1. orthorhombic Ga3V2Hf5S3 (111) in Cmcm: ML-r2SCAN work function 3.83 eV
2. a-Hf0.9Sc0.1O1.95–4H-SiC interface: ML-r2SCAN with hybrid band edges (remark: a learned potential made the glass; this method failed a lab check) electron barrier 0.86 eV
3. monoclinic Zn8B2O11 in P2: ML-r2SCAN+U formation energy -1.90 eV/atom
4. tetragonal SrBa3Te4O12 (100) in I4mm, from the bulk band edges: ML-HSE06 ionization potential 5.47 eV